To the reader: each result here is what a machine-learned model estimates the named functional would give, not a calculation or measurement. Some random noise has been added.

Within ML-estimated r2SCAN+rVV10, the work of separation after relaxation for Bi(0001) deposited over H at 1.00 monolayer coverage on B-ended W$_{2}$B(001) (remark: this method has passed no lab check, and failed one on pairs that react) comes to 0.8 J/m^2.
With ML-estimated r2SCAN, the work of separation (relaxed, with the impurity staying on whichever surface gives the lower energy) for Sn(100) in contact with Ti-ended Ti$_{3}$SiC$_{2}$(0001) across an interface containing 6.2 atoms of F per square nanometre (remark: not checked against measurements) is 1.0 J/m^2.
The predicted relaxed separation work (lower of the values for leaving the impurity on the film or on the substrate) for the Ce(001)/TaSi$_{2}$(10$\bar{1}$1) boundary decorated with 1.30 ML of C (remark: not checked against measurements), using ML-estimated r2SCAN, is 1.8 J/m^2.
According to ML-estimated r2SCAN, the relaxed work of adhesion for Cu(001) in contact with YOF(0001) across an interface containing 2.7e14 S atoms per square centimetre (remark: not checked against measurements) equals 0.0 J/m^2.
The ML-estimated r2SCAN number for the relaxed interfacial work of separation of B-ended NbB$_{2}$(0001) coated with Cd(0001), with 1 ML of N at the boundary (remark: not checked against measurements) is 0.5 J/m^2.
The ML-estimated r2SCAN result for the relaxed separation work (lower of the values for leaving the impurity on the film or on the substrate) of Pd(001) on RuO$_{2}$(100) with a sheet density of 8.4e14 Mn atoms per cm² trapped beneath the film (remark: not checked against measurements) is about 2.3 J/m^2.
